compound & space group & method & formation energy per atom [eV atom⁻¹] \\
\hline
tetragonal VLaO$_{4}$ & #141 & ML-r²SCAN+rVV10 & -3.3 \\